According to ML-HSE06 hybrid DFT, KLa2PO6 [P21/c] (remark: without LO-TO splitting) has a highest-frequency Γ mode without LO–TO splitting of 886 cm-1. At the ML-r2SCAN meta-GGA level, ZnGa6Cu2RuRh2 [P-3m1] shows a shear elastic modulus of 42.3 GPa. At the ML-r²SCAN+rVV10 level, amorphous Ge-Al-O-N (cation ratio Ge:Al = 54:46, N/(N+O) = 0.5) (remark: a learned potential made the glass) shows a mass per unit volume of 4.09 g/cm³. At the ML-r2SCAN meta-GGA level, Mn2Co3Zn [P4/mmm] shows an unscreened plasma frequency of 3.32 eV.